Properties predicted by machine learning for known or invented materials (not first-principles results):

At the ML-DFT (r2SCAN) level, orthorhombic RuMg$_{3}$Ca (Cmmm, No. 65) shows a reflectance (450 nm) of 53 %. At the ML-DFT (r2SCAN) level, monoclinic Pd$_{2}$La$_{4}$Y (C2/c, No. 15) shows a density of 6.5 g/cm³. At the ML-DFT (r2SCAN) level, monoclinic RhYCaGe$_{2}$ (C2/m, No. 12) shows an elastic constant (C33) of 143 GPa. According to ML-r2SCAN+rVV10, orthorhombic ZrOS (Pnma, No. 62) has a volume of 16 Å³/atom. At the ML-DFT (r2SCAN) level, orthorhombic ZnRh$_{5}$ (Cmmm, No. 65) shows an elastic constant (C44) of 145 GPa. According to ML-DFT (r2SCAN), monoclinic SnBa$_{2}$Cs$_{4}$As$_{4}$ (Cc, No. 9) has a r2SCAN gap without the coupling of 0.8 eV. According to ML-r2SCAN+rVV10, a PbF$_{2}$ (110)/La$_{2}$SiO$_{5}$ (10-1) stack has an interface dipole of -0.4 eV. According to ML-DFT (r2SCAN), TaVFeCo9 (Cm) has an elastic constant (C13) of 136 GPa.